Estimates, from a fitted model

# ML-estimated hardness [GPa]; ML-estimated Debye temperature [K]
YbBe₂Sb₂ [P3̄m1] | 4.67 260
MgCaO2 [R-3m] | 7.5 740
EuInCuS₃ | 2.23 240
BaGa₂GeO₆ | 8.6 430
Tb₂Te₃ | 2.13 200
PrMn₂Ge₂ [I4/mmm] | 4.68 340
Pb₂Bi₂Zr₂S₃ | 1.41 150
Nb3.56Ge0.44 | 6.8 310
Li₂MgSi [P6₃/mmc] | 3.15 560
V₅GeB₂ | 17.5 680
BPdNiCr [Fm-3m] | 6.8 380
DySi2C2 | 7.6 540
ordered ZrSi₀.₅Ge₀.₅ | 9.8 450
GdBNi₃ [Pm3̄m] | 6.2 350
Zn₁₁Ge₂ | 3.00 290
PSbO | 3.82 250
TiSiO₄ | 15.0 730
Y(ScC)₂ | 6.7 450
Rh₅As₂ | 5.3 320
Mn₀.₀₂₁Bi₀.₉₇Cu₁.₁Pd₀.₁₁₉Pt₀.₈₃S₂.₉₆ | 1.51 210
Cr₀.₇W₀.₃ | 7.7 480
Sr₃MgGe₃O₁₀ | 5.6 410
MnCo₃B₀.₇₄C₀.₂₆ | 9.0 450
LiErAgBiO₄ | 3.92 300
NO₆ | 0.81 220
TiCu₅Sb₂ | 4.24 290
S₃Au [Cmcm] | 1.49 170
Yb₂P | 2.66 220
Ti₀.₁₄Nb₀.₈₆C | 30.2 810
Nb₂W₃O₁₁ | 12.2 480
Tb3Co2Si4 | 8.2 400
SmCrSe₃ | 3.31 270